Values estimated by a neural network (not first-principles results).

[ML-HSE06 hybrid DFT] Sr₃In₂B₈O₁₈ (R-3c), V_O (remark: further charges may be stable): (+/0) thermodynamic transition level above the valence band edge = 3.18 eV
[ML-HSE06 hybrid DFT] Pb5Ti5O14 (P1), Cl on O's site (remark: further charges may be stable): (+/0) thermodynamic transition level above the valence band edge = 0.75 eV